Calculated results with some random noise added

- cubic nickel [Fm-3m], Ni-vacancy-assisted migration of Ni-site Si, fcc: approximate r2SCAN 3D migration barrier 0.55 eV